# Neural-network predictions for known or invented materials

ML-HSE06 + SOC predicts that the junction between AlSb0.375As0.625 and Al0.4375Ga0.5625As0.625P0.375, coherently strained to (001)-oriented InP (remark: this method failed a lab check) has a CBO (Al0.4375Ga0.5625As0.625P0.375 relative to AlAs0.625Sb0.375) of -0.2 eV. ML-DFT-r2SCAN predicts that Sc4SiNi2H3PtO14 in P-6m2, No. 187 (remark: without LO-TO splitting) has an ω_max(Γ) of 3206 cm^-1. ML-DFT-HSE06 predicts that Na2GaF5 in Cmcm has a predicted energy band gap of 8.0 eV. ML-DFT-HSE06 gives Se0.83Si0.1As0.07 glass (remark: a learned potential made the glass) a predicted bandgap without tail states of 2.4 eV.